{"compound": "interface between Rh(111) and Mo2B(101)", "method": "ML-r2SCAN+rVV10", "remark": "this method failed a lab check", "work of separation [J/m^2]": 5.22}
{"compound": "interface between Ti(0001) and IrO2(101)", "method": "ML-r2SCAN+rVV10", "remark": "this method failed a lab check", "work of separation [J/m^2]": 6.29}
{"compound": "interface between Co(0001) and rutile-type SiO2(110)", "method": "ML-r2SCAN+rVV10", "remark": "this method failed a lab check", "work of separation [J/m^2]": 1.17}
{"compound": "Ca(111) on Sc2Si2O7(110) (thortveitite structure)", "method": "ML-r2SCAN+rVV10", "remark": "this method failed a lab check", "work of separation [J/m^2]": 1.07}